Task: estimate the ML model of the study of adsorption in HSE06+D4 (starting from r2SCAN's structures) result for the Pd$_8$Ge$_2$As (201) surface (C2/m).
Answer: ΔE$_{ads}$ of F (HSE06-D4) 0.04 eV

Task: estimate the ML-RPBE result for the ordered Mg$_{0.75}$Zn$_{0.25}$As (114) surface (I4/mmm).
Answer: RPBE-calculated carbon adsorption energy ΔE_C* 3.61 eV

Q: What does an ML model of the study of adsorption in HSE06+D4 (starting from r2SCAN's structures) give for the Zr$_3$Ge$_2$ (301) surface (P4/mbm)?
A: The CO adsorption energy (HSE06+D4) is -3.07 eV.

Q: What does ML-RPBE give for the (001) surface of Ra2Y3Zn11Sn2Au (P4mm)?
A: The RPBE-calculated carbon adsorption energy ΔE_C* is 3.83 eV.

Q: What does ML-RPBE give for the Mn$_3$Ga$_3$CoAg$_6$S$_{13}$ (001) surface (Pmm2)?
A: The RPBE-calculated hydrogen adsorption energy ΔE_H* is 0.21 eV.

Task: estimate the ML-r2SCAN result for the HfAlCN (0001) surface (P3m1).
Answer: r²SCAN ΔE$_{ads}$(H) -0.63 eV

Q: What does ML-r2SCAN give for the Ba$_2$Sr$_7$Mg$_7$In$_{15}$ (001) surface (P4$_2$/mcm)?
A: The ΔE_OOH* (r2SCAN) is 1.71 eV.

Q: What does ML-RPBE give for the (11-24) surface of Ti4GaC2As (P-6m2)?
A: The RPBE-calculated hydrogen adsorption energy ΔE_H* is -0.61 eV.

Q: What does ML-RPBE give for the (113) surface of BaMgPb (P4/nmm)?
A: The RPBE-calculated hydrogen adsorption energy ΔE_H* is -0.03 eV.

Task: estimate the ML model of the study of adsorption in HSE06 (starting from r2SCAN's structures) result for the (001) surface of TeO3 (P21/c).
Answer: hybrid-DFT (HSE06) adsorption energy for *H -2.14 eV

Task: estimate the ML-RPBE result for the Ta$_{17}$Ag$_6$Sn$_3$Ru$_3$ (210) surface (P4/mbm).
Answer: RPBE-calculated carbon adsorption energy ΔE_C* 0.86 eV

Q: What does an ML model of the study of adsorption in HSE06+D4 (starting from r2SCAN's structures) give for the TiMn$_4$Nb$_4$ (110) surface (I4/mmm)?
A: The CH$_3$ adsorption energy (HSE06+D4) is -0.35 eV.

Q: What does ML-RPBE give for the (130) surface of NaCo2Si3 (Cmcm)?
A: The RPBE-calculated nitrogen adsorption energy ΔE_N* is -0.25 eV.

Q: What does ML-r2SCAN give for the (10-10) surface of SrAl12O19 (P63/mmc)?
A: The r²SCAN ΔE$_{ads}$(H) is -0.32 eV.

Task: estimate the ML-RPBE result for the CaWGe$_2$ (001) surface (Amm2).
Answer: RPBE-calculated carbon adsorption energy ΔE_C* 2.73 eV

Q: What does an ML model of the study of adsorption in HSE06 (starting from r2SCAN's structures) give for the Mg$_2$CuSe (111) surface (Cmcm)?
A: The E$_{ads}$ of CO (HSE06) is -0.68 eV.